{"formula": "Fr5TlBr6", "sg": "C2/m, no. 12", "xc": "ML-r2SCAN + spin-orbit coupling", "coefficient α of the SOC-induced valence-band spin splitting [eV Å]": 0.0000}
{"formula": "C12H8O14Sr2", "sg": "P-1", "xc": "ML-r2SCAN + spin-orbit coupling", "coefficient α of the SOC-induced valence-band spin splitting [eV Å]": 0.0000}
{"formula": "IrAs2", "sg": "P2/c", "xc": "ML-r2SCAN + spin-orbit coupling", "coefficient α of the SOC-induced valence-band spin splitting [eV Å]": 0.0000}
{"formula": "Bi2SeS2", "sg": "R3m", "xc": "ML-r2SCAN + spin-orbit coupling", "coefficient α of the SOC-induced valence-band spin splitting [eV Å]": 0.6704}